Surrogate-model predictions

1. monoclinic Pt6Si5 (001)/orthorhombic BaAg2 (112) interface: estimated r2SCAN+rVV10 work of separation 2.23 J/m²
2. Rh (001)/HfSi2 (111) stack: estimated r2SCAN+rVV10 (remark: this method has passed no lab check, and failed one on pairs that react) work of separation 5.12 J/m²
3. tetragonal ZrH2 (112)/tetragonal MoO2 (001) interface: estimated r2SCAN+rVV10 work of separation 3.01 J/m²
4. P21/c Pd7Se2(100) on Pm-3m LaZn(111): estimated r2SCAN+rVV10 work of separation 3.8 J/m²
5. RuAl(110) on Sn-ended CaSnO3(010) (orthorhombic perovskite structure): estimated r2SCAN+rVV10 (remark: this method failed a lab check: a work of adhesion's change between two substrates) work of separation 2.4 J/m²
6. bcc W (110)/hexagonal TaSi2 (10-11) interface: estimated r2SCAN+rVV10 work of separation 4.55 J/m²
7. P4/nmm CuMnAs(100) on P63mc ZnS(0001)A: estimated r2SCAN+rVV10 (remark: this method failed a lab check: work of separation) work of separation 1.35 J/m²
8. tetragonal ScPO4 (100)/orthorhombic BaPdS2 (010) interface: estimated r2SCAN+rVV10 work of separation 0.82 J/m²
9. orthorhombic RbO (011)/orthorhombic InI (001) interface: estimated r2SCAN+rVV10 work of separation 0.26 J/m²
10. ZrSi2-type HfGe2 (010)/tetragonal Dy2O2Te (102) interface: estimated r2SCAN+rVV10 (remark: this method failed a lab check: work of separation) work of separation 1.42 J/m²
11. cubic Fe4N (100)/tetragonal NbP (001) interface: estimated r2SCAN+rVV10 work of separation 4.3 J/m²
12. orthorhombic Cu2SnTe3 (101)/hexagonal ZnS (10-10) [4H polytype] interface: estimated r2SCAN+rVV10 (remark: this method failed a lab check: work of separation) work of separation 0.5 J/m²
13. fcc Pb (110)/rock-salt InTe (111) interface: estimated r2SCAN+rVV10 work of separation 0.75 J/m²
14. fcc Ag (111)/rhombohedral PtTe (0001) interface: estimated r2SCAN+rVV10 work of separation 1.15 J/m²
15. cubic V3Ge (100)/orthorhombic Si2CN4 (100) interface: estimated r2SCAN+rVV10 (remark: this method failed a lab check: work of separation) work of separation 2.24 J/m²
16. orthorhombic Ti9Se2 (100)/rhombohedral RbErO2 (10-14) interface: estimated r2SCAN+rVV10 (remark: this method failed a lab check: work of separation) work of separation 1.77 J/m²